Surrogate-model predictions

the Pd₄Ba₃Ge₄ (0 0 1) surface in Immm was studied in ML-r2SCAN meta-GGA, where its surface energy σ equals 0.75 J m-2.